Machine-learning estimates, not calculations

| compound | space group | case | theory | result |
|---|---|---|---|---|
| monoclinic hafnium(IV) oxide | P2<sub>1</sub>/c, #14 | defect pair of P replacing O and interstitial Cu (P<sub>O</sub>–Cu<sub>i</sub>) | ML-predicted HSE | binding energy E<sub>b</sub> for (P<sub>O</sub>–Cu<sub>i</sub>)<sup>+8</sup> from P<sub>O</sub><sup>+5</sup> + Cu<sub>i</sub><sup>+3</sup> (positive = bound) -1.21 eV |
| c-elemental silicon | - | defect pair of N on a lattice site and interstitial Co (N<sub>Si</sub>–Co<sub>i</sub>) | ML-HSE | binding energy E<sub>b</sub> for Fermi energy at mid-gap (positive = bound) 1.22 eV |